# ML estimates for materials that may not exist

Calculations on Si2Te3O (Cm) with ML-r²SCAN and r²SCAN+rVV10 yield a linear birefringence of 0.688. Calculations on Sr3Ti2O7 (I4/mmm) with ML-r²SCANh, of the electrons alone, at long wavelengths yield a linear birefringence of 0.030. Calculations on Rb3TlGa2Se6 (P1) with ML-DFT-HSE06 yield a linear birefringence of 0.310. With ML-DFT-HSE06, we obtain for La2GeO4(ZrO3) (P-1) a linear birefringence of 0.049. With ML-r²SCAN, of the electrons alone, at long wavelengths, we obtain for Na6Lu6Cd3Ni4O19 (Pmmn) a linear birefringence of 0.086. With ML-r²SCAN and r²SCAN+rVV10, we obtain for Si2H5KCr3O3PS2 (P-1) a linear birefringence of 0.475. With ML-r²SCAN and HSE06, we obtain for Ba2HoRuO6 (P2_1/c) a linear birefringence of 0.009. Calculations on Rb3NiH5 (P4/mbm) with ML-DFT-HSE06 yield a linear birefringence of 0.023.